Estimates for ideal, clean interfaces

Task: estimate the ML-predicted r²SCAN+rVV10 result for a Ni (110) (Fm-3m)/CdSe (100) (F-43m) stack (remark: this method failed a lab check: work of separation).
Answer: interfacial work of separation 1.77 J m-2

Q: What does ML-predicted r²SCAN+rVV10 give for a La (111) (Fm-3m)/TiSb2 (101) (I4/mcm) stack?
A: The interfacial work of separation is 2.29 J m-2.

Task: estimate the ML-predicted r²SCAN+rVV10 result for a Bi2MgO6 (101) (P4_2/mnm)/InBO3 (10-11) (R-3c) stack.
Answer: interfacial work of separation 1.56 J m-2

Q: What does ML-predicted r²SCAN+rVV10 give for a MoP (10-10) (P-6m2)/Cu3TaSe4 (110) (P-43m) stack (remark: this method failed a lab check: work of separation)?
A: The interfacial work of separation is 0.76 J m-2.

Task: estimate the ML-predicted r²SCAN+rVV10 result for the AgMg (110)/ThO2 (111) interface (remark: this method failed a lab check: a work of adhesion's change between two substrates).
Answer: interfacial work of separation 0.84 J m-2

Q: What does ML-predicted r²SCAN+rVV10 give for a Ba2PbO4 (110) (I4/mmm)/InAs (110) (F-43m) stack?
A: The interfacial work of separation is 1.23 J m-2.

Task: estimate the ML-predicted r²SCAN+rVV10 result for a BaAg5 (0001) (P6/mmm)/NiSi2 (111) (Fm-3m) stack.
Answer: interfacial work of separation 1.89 J m-2

Task: estimate the ML-predicted r²SCAN+rVV10 result for a Rb2Te (110) (Fm-3m)/CdSnP2 (110) (I-42d) stack.
Answer: interfacial work of separation 0.56 J m-2

Q: What does ML-predicted r²SCAN+rVV10 give for an YZn (111) (Pm-3m)/PdCu3 (100) (Pm-3m) stack?
A: The interfacial work of separation is 3.25 J m-2.

Task: estimate the ML-predicted r²SCAN+rVV10 result for a Ta (100) (Im-3m)/Nb3Au (100) (Pm-3n) stack.
Answer: interfacial work of separation 4.47 J m-2

Q: What does ML-predicted r²SCAN+rVV10 give for a LaPb3 (111) (Pm-3m)/NaInSe2 (01-12) (R-3m) stack (remark: this method failed a lab check: work of separation)?
A: The interfacial work of separation is 0.63 J m-2.

Q: What does ML-predicted r²SCAN+rVV10 give for I4/mcm Hf2Si(211) on Fm-3m Rh(100)?
A: The interfacial work of separation is 5.83 J m-2.

Q: What does ML-predicted r²SCAN+rVV10 give for an Ag2SiS3 (10-1) (P2_1/c)/BN (0001) (P6_3/mmc) stack?
A: The interfacial work of separation is 0.24 J m-2.

Q: What does ML-predicted r²SCAN+rVV10 give for a BP (110) (F-43m)/Th3Sb4 (110) (I-43d) stack?
A: The interfacial work of separation is 1.5 J m-2.

Q: What does ML-predicted r²SCAN+rVV10 give for an YB4 (001) (P4/mbm)/Ru (0001) (P6_3/mmc) stack?
A: The interfacial work of separation is 3.27 J m-2.

Q: What does ML-predicted r²SCAN+rVV10 give for Pm-3n V3Si(100) on P-3m1 Tm2O2S(0001) (remark: this method failed a lab check: work of separation)?
A: The interfacial work of separation is 2.29 J m-2.